Source of all values: a machine-learned model estimating the named method's output, not calculations or measurements. Some random noise has been added.

[ML-predicted r2SCAN] The work of separation (relaxed, with the impurity staying on whichever surface gives the lower energy) for the Cd(0001)/Mo-ended cubic perovskite-type SrMoO3(001) stack with 7.4e14 atoms/cm² of S between the layers (remark: not checked against measurements) is 0.9 J/m2.
The short answer is that the ML-predicted r2SCAN best-site segregation energy (interface minus semiconductor interior) for Bi at a site normally held by Ge at the FeGe (FeSi type)/Ge(001) interface (remark: an idealized interface) is -1.3 eV.
Our ML-predicted HSE06 estimate of the binding energy (cost of moving the two defects far apart, all species neutral) for a pair of adjacent defects in rhombohedral LaAlO3 comprising Zr at a site normally held by La and an empty Al lattice site is about 4.5 eV.
Turning to As on a host lattice site at the junction of amorphous Ho2Si2O7 and Si(001) (remark: an idealized interface; a learned potential made the glass), the ML-predicted r2SCAN best-site segregation energy amounts to about -0.59 eV.
With exchange and correlation described by ML-predicted r2SCAN, the impurity-modified work of separation for Cu(111) deposited over B at an areal density of 5.8 nm^-2 on MgGa2O4(001) (spinel structure) (remark: not checked against measurements) is 1.17 J/m2.
With exchange and correlation described by ML-predicted HSE06, the neutral-state binding energy for the Si-on-O substitution and substitutional F on the O site in adjacent positions in the Ga2O3 (C2/m) lattice is 0.8 eV.
The ML-predicted HSE06 binding energy (energy released when two neutral defects form a neutral pair) for the Cl interstitial paired with an interstitial Nb atom at nearest-neighbour distance in InP (F-43m) is 1.29 eV.
Density functional theory with ML-predicted HSE06 puts the binding energy for the nearest-neighbour configuration of the Fe-on-Si substitution and an extra Pt atom between lattice sites in SiGe (remark: all defects neutral) at about 1.6 eV.
Within the ML-predicted HSE06 approximation, the binding energy for a single Al interstitial paired with Mg on the Hf sublattice at nearest-neighbour distance in hafnon, HfSiO4 (remark: all defects neutral) takes the value about 8.14 eV.
For Zr at a site normally held by W as a nearest neighbour of Mg at a site normally held by W in monolayer WSe2, the neutral-state binding energy at the ML-predicted HSE06 level of theory is 0.98 eV.
Based on ML-predicted HSE06, the binding energy (separated minus paired, all defects neutral) for the nearest-neighbour pair of one Ga atom in place of a host Sn atom and Cu at an interstitial site in rutile SnO2 is estimated at 2.7 eV.
For the relaxed work of adhesion of an interface holding an amount of N equivalent to 0.56 ML between Al(111) and Ti-ended TiB2(0001) (aluminium diboride structure) (remark: not checked against measurements), ML-predicted r2SCAN yields 2.5 J/m2.
Based on ML-predicted HSE06, the neutral complex binding energy for the nearest-neighbour configuration of a single Zr atom replacing Ge and an interstitial Ag atom in Ge is estimated at 2.2 eV.
ML-predicted HSE06 binding energy (energy released when two neutral defects form a neutral pair) for the Bi-on-Ge substitution with a single Cl atom replacing Ge as its nearest neighbour in germanium: 1.23 eV.
ML-predicted r2SCAN | Na(110)/baddeleyite-type ZrO2(111) with an amount of B equivalent to 1.38 ML between film and substrate (remark: not checked against measurements) | work of separation | 0.8 J/m²
Estimated work of separation (relaxed, with the impurity staying on whichever surface gives the lower energy) for Pd(111) deposited over O at 2/3 monolayer coverage on MoO2(-101) (tugarinovite structure) (remark: this method has passed no lab check, and failed one on pairs that react) (ML-predicted r2SCAN+rVV10): 1.07 J/m2.
ML-predicted HSE06 defect-defect binding energy for a pair of adjacent defects in Si (Fd-3m) comprising the N_i defect and Hf at an interstitial site (remark: all defects neutral): about 2.37 eV.
